Approximate values from a learned model for real and hypothetical materials (not simulated directly):

When O solute in Al at 650 K is calculated with ML-r²SCAN, the intergranular segregation free energy is -0.31 eV.

When monolayer h-BN on Pt3Sn(111) is calculated with ML-r2SCAN+rVV10 with HSE06 band edges (remark: this method failed a lab check), the Ec − EF at the interface is 3.64 eV.

We ran ML-r2SCAN and r2SCAN+rVV10 on rhombohedral Cu₃TaTe₃Se (space group R3m) and found that its high-frequency dielectric constant is 8.2.

When monoclinic Ga₇AlSb₄As₄ (space group Pm) is calculated with ML-r2SCAN+rVV10, the me* is 0.072 m_0.

We ran ML-HSE06 with spin–orbit coupling on the InGaSb (93.75% In)–MgSeTe (75% Te) heterointerface, (110) orientation, at the in-plane lattice constant of Zn₀.₄₃₇₅Mg₀.₅₆₂₅Te (remark: this method failed a lab check) and found that its valence band offset of In₀.₉₃₇₅Ga₀.₀₆₂₅Sb with respect to MgSe₀.₂₅Te₀.₇₅ is 1.79 eV.

We ran ML-GGA-PBEsol on tetragonal Hf₂Ni₉Au (space group P4/mmm) and found that its formation energy from the elements is -0.34 eV per atom.

We ran ML-r²SCAN on tetragonal Sr₅In₂Bi (space group I4/mcm) and found that its bulk modulus K is 25.5 GPa.

We ran ML-r²SCAN on CoZr on top of a-HfO₂ (remark: a learned potential made the glass) and found that its unrelaxed work of separation is 3.34 J/m².

When PbSi on top of a-SiO₂ is calculated with ML-r²SCAN (remark: a learned potential made the glass), the unrelaxed work of separation is 0.17 J/m².

We ran ML-r2SCAN+rVV10 on triclinic Ag₂AsPtSe₄ (space group P1) and found that its shear modulus is 15.4 GPa.

When a H interstitial defect (Hᵢ) in rhombohedral Pb₂SbI (space group R-3m) is calculated with an ML model of the study of a defect (r2SCAN+rVV10, against HSE06's band edges) (remark: further charges may be stable), the defect formation energy E_f (EF at midgap, most favorable chemical potentials) is 1.46 eV.

We ran ML-HSE on orthorhombic LaYTe₂ (space group Immm) and found that its estimated band gap Eg is 0.00 eV.

When the PdCu₃/aluminum phosphide (001) metal-semiconductor junction is calculated with ML-r2SCAN with HSE06 band edges (remark: this method failed a lab check), the Ec − EF at the interface is 0.78 eV.

When the (10-1) surface of KCuCrF6 (space group P21/c) (from the bulk band edges) is calculated with ML-HSE, the valence band maximum below the vacuum level is 7.97 eV.

We ran ML-r2SCAN+rVV10 with HSE06 band edges on P63/mmc Ta2AlC(0001) on Fm-3m NaCl(100) (remark: this method failed a lab check) and found that its Ec − EF at the interface is 1.45 eV.

When a dilute Sn solute in fcc metallic silver is calculated with ML-r²SCAN, the ΔH_sol (elemental solute reference) is 0.04 eV.

When Co-Ti-Te glass (19 at.% Ti and 7 at.% Te, balance Co) is calculated with ML-r²SCAN (remark: a learned potential made the glass), the formation energy relative to the pure elements is -0.03 eV per atom.

When tetragonal Sr₃Bi₂O₆ (space group I4/mmm) is calculated with ML-r²SCAN (remark: without LO-TO splitting), the top zone-centre optical mode is 555 cm-1.

When a H interstitial defect (Hᵢ) in orthorhombic InSiAs (space group Imm2) is calculated with an ML model of the study of a defect (r2SCAN+rVV10, against HSE06's band edges) (remark: further charges may be stable), the defect formation energy E_f (EF at midgap, most favorable chemical potentials) is 1.59 eV.

We ran ML-r²SCAN on the (010) surface of CaAuIn4 (space group Cmcm) and found that its work function is 4.11 eV.

We ran ML-r2SCAN+rVV10 on indium aluminum gallium tin oxide glass (In₀.₆₂Al₀.₁₇Ga₀.₁₁Sn₀.₁O₁.₅₅) (remark: a learned potential made the glass) and found that its volumetric mass density is 6.18 g cm⁻³.

When VP on c-BN(001) is calculated with ML-r2SCAN with HSE06 band edges (remark: this method failed a lab check), the Ec − EF at the interface is 2.98 eV.

When Pt3Sn(111) on Ti-ended Ti3AlC2(0001) (312 MAX structure) is calculated with ML-r2SCAN+rVV10 (remark: this method failed a lab check), the work of interfacial separation per unit area is 5.08 J/m².

We ran ML-HSE on the (011) surface of YCdDySe4 (space group Imma) (from the bulk band edges) (remark: 4f levels left out) and found that its valence band maximum below the vacuum level is 5.15 eV.

We ran ML-r²SCAN on monoclinic Sr₅Hf₂N₆ (space group C2/c) and found that its effective mass of a hole (m*h) is 3.7 m_0.

We ran ML-r2SCAN+rVV10 on rhombohedral Ni₂GeAs (space group R-3m) and found that its estimated band gap Eg is 0.00 eV.

We ran ML-r2SCAN+rVV10 on Cs3Ga3Se8 (space group I41/a) and found that its effective mass of a hole (m*h) is 4.4 m_0.

We ran ML-r²SCAN on orthorhombic TiSnSb (space group Fddd) and found that its estimated band gap Eg is 0.00 eV.

We ran ML-r2SCAN+rVV10 with HSE06 band edges on indium nitride (11-20)/Ba₂NF(0001) and found that its valence band offset of InN with respect to Ba₂NF is -0.86 eV.

When NiPtIr6 (space group P4/mmm) is calculated with ML-r²SCAN, the bulk modulus K is 339 GPa.

We ran ML-r²SCAN on amorphous Zn73Zr19Mg8 oxide (remark: a learned potential made the glass) and found that its static dielectric constant is 15.1.

When monoclinic ZnGeF₄ (space group P2₁) is calculated with ML-HSE, the estimated band gap Eg is 5.38 eV.